Approximate values from a learned model for known or invented materials (not calculations).

ML-r2SCAN run on amorphous In11Si19Zr10Fe60 (remark: a learned potential made the glass) finished: zero-frequency dielectric constant = 15.6
ML-r²SCAN+rVV10 run on Rb2PoI4 (C222) finished: hole effective mass mp* = 3.4 m_e
ML-r2SCAN run on Ir3Cr3B (Fd-3m) finished: plasma energy = 2.03 eV
ML-r²SCAN+rVV10 run on Li(110)/S-terminated 211 MAX-type Ti2SC(0001) interface (remark: this method failed a lab check) finished: work of separation = 2.43 J/m2
ML-r2SCAN run on Tl2WO4 (Pnma) (remark: without LO-TO splitting) finished: highest-frequency Γ mode without LO–TO splitting = 939 1/cm
ML-r2SCAN run on amorphous SiO2/HfO2 with an oxide layer of 75% Nb and 25% Ra (remark: a learned potential made the glass; this method failed a lab check; the HfO2 is largely crystalline) finished: threshold voltage shift = -0.558 V
ML-r²SCAN+rVV10 with HSE06 band edges run on Hf2S(0001)/t-ZrO2(100), lattice match 2 (remark: this method failed a lab check) finished: electron barrier height = 0.65 eV
ML-r2SCAN run on ordered Ba0.5Sr0.5LiGaAs2 (P63/m) finished: ion-clamped dielectric constant (r²SCAN) = 9.7